Approximate values from a learned model.

ML-r²SCAN shifted to the HSE06 gap run on Sm2TaSbO8 (P63mc, No. 186) finished: α at 589 nm (direct transitions only) = 0.0 per μm
ML-r²SCAN+rVV10 shifted to the HSE06 gap run on Rb2NaPaSe4 (P2/m) finished: α at 589 nm (direct transitions only) = 0.0 per μm
ML-r²SCAN shifted to the HSE06 gap run on Rb2TlBO3 (P213, No. 198) finished: α at 589 nm (direct transitions only) = 0.0 per μm
ML-r²SCAN shifted to the HSE06 gap run on RbAgBi2Mo4O16 (P-1, No. 2) finished: α at 589 nm (direct transitions only) = 0.0 per μm
ML-r²SCAN+rVV10 shifted to the HSE06 gap run on ScAlI4 (C2/m) finished: α at 589 nm (direct transitions only) = 7.1 per μm
ML-r²SCAN shifted to the HSE06 gap+SOC run on Zn2Te (Pn-3m, No. 224) finished: α at 589 nm (direct transitions only) = 32.6 per μm
ML-r²SCAN+rVV10 shifted to the HSE06 gap run on Sr3P14O30 (I-4m2, No. 119) finished: α at 589 nm (direct transitions only) = 0.0 per μm
ML-r²SCAN shifted to the HSE06 gap run on Y6Hf4Ti8O33 (C2, No. 5) finished: α at 589 nm (direct transitions only) = 0.0 per μm
ML-r²SCAN shifted to the HSE06 gap run on ordered Li2Sn0.5Ge0.5O3 (C2, No. 5) finished: α at 589 nm (direct transitions only) = 0.0 per μm
ML-r²SCAN shifted to the HSE06 gap run on ordered AlSi0.5Ge1.5AgAs4 (C2, No. 5) finished: α at 589 nm (direct transitions only) = 16.7 per μm
ML-r²SCAN+rVV10 shifted to the HSE06 gap run on C8H7BrFNO (Cc, No. 9) finished: α at 589 nm (direct transitions only) = 0.0 per μm
ML-r²SCAN shifted to the HSE06 gap run on K2EuSeO4(PO4) (Ibca, No. 73) finished: α at 589 nm (direct transitions only) = 0.0 per μm
ML-r²SCAN shifted to the HSE06 gap run on Ca3SO6 (R-3, No. 148) finished: α at 589 nm (direct transitions only) = 0.0 per μm
ML-r²SCAN shifted to the HSE06 gap run on Cs2Ba2Te3 (I4/mmm, No. 139) finished: α at 589 nm (direct transitions only) = 0.0 per μm
ML-r²SCAN shifted to the HSE06 gap run on ordered Ga0.5Al0.5RhO3 (R-3, No. 148) finished: α at 589 nm (direct transitions only) = 0.0 per μm
ML-r²SCAN+rVV10 shifted to the HSE06 gap run on S18H4F10N2O (P1) finished: α at 589 nm (direct transitions only) = 0.0 per μm
ML-r²SCAN+rVV10 shifted to the HSE06 gap run on C16Li28BeN2O10S4 (P-1, No. 2) finished: α at 589 nm (direct transitions only) = 0.1 per μm
ML-r²SCAN shifted to the HSE06 gap run on Cs3Rb6P6O5F31 (I4mm, No. 107) finished: α at 589 nm (direct transitions only) = 0.0 per μm
ML-r²SCAN+rVV10 shifted to the HSE06 gap run on MgTc2AtS4Br25 (P-1, No. 2) finished: α at 589 nm (direct transitions only) = 0.1 per μm
ML-r²SCAN shifted to the HSE06 gap run on scandium metaphosphate (Cc, No. 9) finished: α at 589 nm (direct transitions only) = 0.0 per μm
ML-r²SCAN+rVV10 shifted to the HSE06 gap run on Cs3KIn6Se5 (P31m, No. 157) finished: α at 589 nm (direct transitions only) = 8.0 per μm
ML-r²SCAN shifted to the HSE06 gap run on KBa2LaF8 (I4/mmm) finished: α at 589 nm (direct transitions only) = 0.0 per μm
ML-r²SCAN+rVV10 shifted to the HSE06 gap run on barium orthostannate (Ama2, No. 40) finished: α at 589 nm (direct transitions only) = 0.0 per μm
ML-r²SCAN+rVV10 shifted to the HSE06 gap run on P15H10Cl2O2 (P1) finished: α at 589 nm (direct transitions only) = 0.2 per μm
ML-r²SCAN+U shifted to the HSE06 gap run on Cd2BiCoO5 (Cmc21) finished: α at 589 nm (direct transitions only) = 0.0 per μm
ML-r²SCAN+rVV10 shifted to the HSE06 gap run on Ba2MgAs2 (Cmc21) finished: α at 589 nm (direct transitions only) = 5.4 per μm
ML-r²SCAN shifted to the HSE06 gap+SOC run on B22P3S4 (R-3m) finished: α at 589 nm (direct transitions only) = 0.0 per μm
ML-r²SCAN shifted to the HSE06 gap run on Zr2N2Te (Immm) finished: α at 589 nm (direct transitions only) = 2.3 per μm
ML-r²SCAN shifted to the HSE06 gap run on Ca3V2CuO9 (Cmmm) finished: α at 589 nm (direct transitions only) = 0.0 per μm
ML-r²SCAN shifted to the HSE06 gap run on palladium sulfite (P21/m, No. 11) finished: α at 589 nm (direct transitions only) = 0.0 per μm
ML-r²SCAN shifted to the HSE06 gap run on K2Rh2SiO6 (C2/m, No. 12) finished: α at 589 nm (direct transitions only) = 0.0 per μm
ML-r²SCAN+rVV10 shifted to the HSE06 gap run on ordered Cs0.5K0.5YbBi (P4mm, No. 99) finished: α at 589 nm (direct transitions only) = 11.3 per μm